Estimates for ideal, clean interfaces

## P4/nmm LiOH(001)/P4/mmm K2PtCl4(001) interface
ML-r2SCAN+rVV10 results
work of separation: 0.3 J/m²

## C2/c SnNb2O6(100)/R-3 MgTiO3(01-12) interface
ML-r2SCAN+rVV10 results
work of separation: 0.67 J/m²

## P-4m2 Ga2AsP(100) [zincblende (110)]/I-42m Cu2CdSnTe4(101) interface
ML-r2SCAN+rVV10 results
work of separation: 0.67 J/m²

## Pm-3m TiRu(110) on R-3m Sb(0001)
ML-r2SCAN+rVV10 results
work of separation: 2.2 J/m²

## Fm-3m Al(100)/Fm-3m TbN(100) interface
ML-r2SCAN+rVV10 results
remark: this method failed a lab check: work of separation
work of separation: 1.59 J/m²

## Fd-3m LaPt2(110) on Pm-3m ScPt(110)
ML-r2SCAN+rVV10 results
work of separation: 2.8 J/m²

## Fm-3m HgPo(100)/P6_3/mmc Co(10-10) interface
ML-r2SCAN+rVV10 results
work of separation: 2.03 J/m²

## P4/nmm InBi(001)/Cmc2_1 Mg2PN3(100) interface
ML-r2SCAN+rVV10 results
remark: this method failed a lab check: work of separation
work of separation: 0.48 J/m²